# Machine-learning estimates for known or invented materials (not first-principles results)

Calculations on the InAlAs (In fraction 0.5625)/Al0.5Ga0.5As0.125Sb0.875 heterojunction on CdS0.4375Se0.5625(110) with ML-HSE06 with spin–orbit coupling (remark: this method failed a lab check) yield a VBO (first layer − the second layer) of -0.65 eV.
Calculations on SrReO4F in C2/m, monoclinic with ML-r²SCAN+rVV10 yield a hole effective mass m_p* of 11.8 m0.
With ML-r2SCAN, we obtain for V5Mo6Mn in Immm, orthorhombic a predicted electronic band gap of 0.00 eV.
Calculations on F in the Rh matrix (T = 800 K) with ML-r2SCAN yield a ΔG_seg (bulk → GB) of -1.35 eV.
Calculations on I in the Au matrix (T = 550 K) with ML-r2SCAN yield a ΔG_seg (bulk → GB) of -0.71 eV.
With ML-r²SCAN with HSE06 band edges, we obtain for F on O's site in CaAs2O6 in P-31m (remark: further charges may be stable) an ε(-1/0) − E_v of 4.56 eV.
Calculations on BeFeSiO4 in R-3 with ML-HSE06 yield an electronic contribution to the dielectric constant of 3.06.
Calculations on Ru(0001)/CaMoO4(112) (scheelite type) with ML-r²SCAN+rVV10 (remark: this method failed a lab check) yield an interface separation energy of 1.07 J m-2.
With an ML model of the study of adsorption in HSE06 (starting from r²SCAN's structures), we obtain for Ba4NbAs3O14(1 0 -1) in C2, monoclinic a HSE06-calculated chlorine adsorption energy ΔE_Cl of 0.59 eV.
With ML-r²SCAN+rVV10, we obtain for (Li2O)0.393(HfO2)0.571(Ta2O5)0.036 glass (remark: a learned potential made the glass) a mass per unit volume of 6.66 g/cm3.
Calculations on a Li atom occupying a Cd lattice site in ordered CdTe0.25Se0.75 in Pmm2, orthorhombic with ML-r²SCAN+rVV10 with HSE06 band edges (remark: further charges may be stable) yield an ε(-1/0) − E_v of 0.04 eV.
With ML-r²SCAN+rVV10, we obtain for ordered Cs0.5Rb0.5TaH2F8 in Cmc2_1, orthorhombic a hole effective mass m_p* of 34 m0.
With ML-r²SCAN+rVV10, we obtain for Na2Ge2Se5 in P1, triclinic a formation energy per atom of -0.68 eV atom⁻¹.
With ML-r²SCAN+rVV10, we obtain for tetragonal Nb4O5(100) grown on orthorhombic InGaN2(010) [wurtzite (10-10)] (remark: this method failed a lab check) a work of separation per unit area of 2.90 J m-2.
Calculations on a La3In contact on AlGaN2(000-1) with ML-r2SCAN yield a γ_int of -0.31 J m-2.
Calculations on Ibam SiS2(100) on Fm-3m K2Te(111) with ML-r²SCAN+rVV10 (remark: this method failed a lab check) yield a work of separation per unit area of 0.12 J m-2.
With ML-r²SCAN+rVV10 with HSE06 band edges, we obtain for monolayer HfS2 on Hf(0001) (remark: this method failed a lab check) an n-type SBH of 0.43 eV.
Calculations on Si0.82Ca0.18O0.165N1.103 glass with ML-r²SCAN with HSE06's shift (remark: a learned potential made the glass; this method failed a lab check) yield a predicted Tauc optical gap of 4.57 eV.
Calculations on CaMgO2(1 0 -1) in C2/m, monoclinic with ML-r2SCAN yield a γ_surf of 0.78 J m-2.
Calculations on La3Ir3Zn2 in Cmcm, orthorhombic with ML-r2SCAN (remark: without LO-TO splitting) yield an ω_max(Γ) of 200 cm⁻¹.
Calculations on interstitial Sn in ordered CsSn0.5Si1.5As3 in C2/c, monoclinic with ML-r²SCAN with HSE06 band edges (remark: further charges may be stable) yield an ε(0/+1) − E_v of 0.73 eV.
Calculations on InAs0.75P0.25/In0.3125Ga0.6875As0.1875P0.8125 on GaAs(001) with ML-HSE06 with spin–orbit coupling (remark: this method failed a lab check) yield a VBO (first layer − the second layer) of 0.54 eV.
Calculations on C3H5N2NaO4S in P2_1/c, monoclinic with ML-HSE06 yield a predicted electronic band gap of 6.44 eV.
With an ML model of the study of adsorption in HSE06 (starting from r²SCAN+rVV10's structures), we obtain for CsBa2PuO5(1 2 1) in Immm, orthorhombic a HSE06-calculated oxygen adsorption energy ΔE_O of 2.16 eV.
Calculations on CaNiCo2O6 in Cmcm, orthorhombic with ML-r2SCAN yield a static dielectric constant κ of 10.8.
Calculations on Ni3Fe on amorphous SiO2 with ML-r2SCAN (remark: a learned potential made the glass; this method failed a lab check) yield a metal gate effective work function of 4.30 eV.
With ML-r²SCAN+rVV10, we obtain for Ta2SnO7 in P2 a predicted electronic band gap of 3.50 eV.
With ML-r²SCAN+rVV10, we obtain for CsHgTe2 in Pm, monoclinic a r2SCAN-BTE orientationally averaged lattice thermal conductivity at room temperature in the isotopically pure limit of 0.308 W/m·K.
Calculations on an interstitial H atom in CaGeO3 in Pnma, orthorhombic with an ML model of the study of a defect (r²SCAN, against HSE06's band edges, with one trapped carrier's self-interaction removed) (remark: further charges may be stable) yield a defect formation energy E_f (E_F at midgap, most favorable chemical potentials) of 0.50 eV.
Calculations on Ti6ReOs4Bi in P4/mmm, tetragonal with ML-r2SCAN yield an elastic shear modulus of 100 GPa.
Calculations on InGa3S4 in P63/mmc with ML-r2SCAN yield a clamped-ion permittivity ε_∞ computed with the r2SCAN functional of 6.18.
Calculations on monolayer GaTe on CoSi2(111) with ML-r²SCAN+rVV10 with HSE06 band edges (remark: this method failed a lab check) yield an n-type SBH of 1.27 eV.